Estimates from a network trained on simulations (not simulated directly).

formula, space group, system, method, remark, result
La2Ni3/Si (111) contact, -, -, ML-r2SCAN with HSE06 band edges, this method failed a lab check, n-SBH 0.42 eV
VGe2/AlGaN2 (000-1) contact, -, -, ML-r2SCAN with HSE06 band edges, this method failed a lab check, n-SBH 1.69 eV
BaSr3P2Br2, P-1, -, ML-r2SCAN+rVV10, -, effective hole mass 5.1 m_0
Zr, P63/mmc, dilute Mg impurity, ML-r²SCAN, -, solution energy E_sol (elemental solute reference) 0.23 eV
Sr8PdIn2(001) surface, C2/m, -, ML-r²SCAN, -, r²SCAN ΔE_ads(N) -1.05 eV
Ga2AlN3, Imm2, "Al on the Ga site, Δμ at the growth limit of lowest defect ΔHf", ML-r2SCAN with HSE06 band edges, further charges may be stable, E_form (EF at midgap) -0.05 eV
amorphous SiO2/HfO2 with an oxide layer of Mo, -, -, ML-r²SCAN, a learned potential made the glass; this method failed a lab check; the HfO2 is largely crystalline, Vt shift -0.245 V
ZnMgNbN3, Cmcm, -, ML-r²SCAN, without LO-TO splitting, maximum zone-center phonon frequency (no LO-TO splitting) 777 1/cm